Surrogate-model predictions

Formula, Functional, Work of interfacial separation [J/m2]
fcc Rh(110) on a δ-Ni₂Si(101) substrate, ML-estimated r²SCAN+rVV10, 4.57
tetragonal PdHg(101) on an orthorhombic MoP₂(010) substrate, ML-estimated r²SCAN+rVV10, 2.06
R-3m Bi4Se3(0001) on Pm-3m PrB6(111), ML-estimated r²SCAN+rVV10, 0.5
P6/mmm SrPd5(0001) on Pm-3m Pd3Sn(111), ML-estimated r²SCAN+rVV10, 3.25